Neural-network predictions for possibly hypothetical materials:

1. orthorhombic LaGd2Al3TeW2O18 in Pna2_1, orthorhombic, neutral vacant O site, oxygen chemical potential at its upper limit: ML-r2SCAN formation energy 2.5 eV
2. rhombohedral NiPtCr2O6 in R3, rhombohedral, neutral vacant O site, oxygen chemical potential at its upper limit: ML-r2SCAN+U formation energy 3.8 eV